# Machine-learning estimates for known or invented materials (not simulated directly)

| Formula | Space group | Method | Result |
|---|---|---|---|
| RhIr3GaC3 | I4/mmm | ML-r2SCAN | C11 478 GPa |
| Y11TcF36 | P1 | ML-r2SCAN | Poisson's coefficient ν 0.292 |